Machine-learning estimates, not calculations

1. B-type pentoxide-structured Ta₂O₅(111) with a Ti(0001) overlayer: estimated r2SCAN+rVV10 (remark: this method failed a lab check: a work of adhesion's change between two substrates) separation work 3.2 J/m²
2. La(001) on NaCl(001) (rock salt structure): estimated r2SCAN+rVV10 (remark: this method failed a lab check: a work of adhesion's change between two substrates) separation work 0.3 J/m²